According to ML-r2SCAN meta-GGA, tetragonal CrNi9Ge2 (P4/mmm, No. 123) has a permittivity at 633 nm (ε2) of 29.3.

According to ML-r2SCAN meta-GGA, Cu2Ag6Be (P42/mnm) has a permittivity at 633 nm (ε2) of 3.0.

At the ML-r2SCAN+rVV10 level, monoclinic La6CTe5 (C2/m, No. 12) shows a permittivity at 633 nm (ε2) of 3.1.

At the ML-r2SCAN meta-GGA level, tetragonal La2Cu3AuSi4 (P-4m2, No. 115) shows a permittivity at 633 nm (ε2) of 18.9.

At the ML-r2SCAN meta-GGA level, monoclinic NaAg4Te4O13 (Cm, No. 8) shows a permittivity at 633 nm (ε2) of 2.2.

According to ML-r2SCAN meta-GGA, Co2MnFe3 (R-3m) has a permittivity at 633 nm (ε2) of 21.5.

According to ML-r2SCAN meta-GGA, Ba2AuGa (P21/m) has a permittivity at 633 nm (ε2) of 11.3.

According to ML-r2SCAN meta-GGA, tetragonal Ca2Ni3PdAs4 (P-4m2, No. 115) has a permittivity at 633 nm (ε2) of 9.4.

According to ML-r2SCAN meta-GGA, orthorhombic SrPdGe2 (Cmcm, No. 63) has a permittivity at 633 nm (ε2) of 10.1.

At the ML-r2SCAN meta-GGA level, trigonal La2Ga9Ni2Rh8Au (P3m1, No. 156) shows a permittivity at 633 nm (ε2) of 19.0.

According to ML-r2SCAN meta-GGA, tetragonal Sr2CaPt3Ge4 (P-4m2, No. 115) has a permittivity at 633 nm (ε2) of 12.5.

At the ML-r2SCAN meta-GGA level, monoclinic SrLa2Y2Al5 (P2/m, No. 10) shows a permittivity at 633 nm (ε2) of 25.7.

At the ML-r2SCAN meta-GGA level, tetragonal NiGa3 (P4_2/mnm, No. 136) shows a permittivity at 633 nm (ε2) of 35.8.

At the ML-r2SCAN meta-GGA level, Ag4GeBi3Pd2Pt6 (I-4m2) shows a permittivity at 633 nm (ε2) of 21.5.

According to ML-r2SCAN meta-GGA, Bi5MoIr2 (I4/mmm) has a permittivity at 633 nm (ε2) of 27.7.

At the ML-r2SCAN meta-GGA level, tetragonal Ti16Ga7CuB3C7 (P4mm, No. 99) shows a permittivity at 633 nm (ε2) of 20.7.

According to ML-r2SCAN meta-GGA, rhombohedral Gd2Al8CoCu2W (R-3m, No. 166) has a permittivity at 633 nm (ε2) of 22.6.

According to ML-r2SCAN meta-GGA, CaCu2Al10 (Fmmm) has a permittivity at 633 nm (ε2) of 30.6.

According to ML-r2SCAN meta-GGA, Ca2MgAl5Zn4Pd8 (F222) has a permittivity at 633 nm (ε2) of 11.2.

According to ML-r2SCAN meta-GGA, Ba2Nb2O5 (Cmcm) has a permittivity at 633 nm (ε2) of 4.8.

At the ML-r2SCAN meta-GGA level, tetragonal CrTaFe2 (P4/mmm, No. 123) shows a permittivity at 633 nm (ε2) of 26.6.

According to ML-r2SCAN meta-GGA, Y2Co4MgGe3 (I-4) has a permittivity at 633 nm (ε2) of 17.1.

According to ML-r2SCAN+rVV10, rhombohedral Ag4P3Se8 (R-3m, No. 166) has a permittivity at 633 nm (ε2) of 2.8.

According to ML-r2SCAN+rVV10, tetragonal Bi5AlTe4 (I4/m, No. 87) has a permittivity at 633 nm (ε2) of 27.6.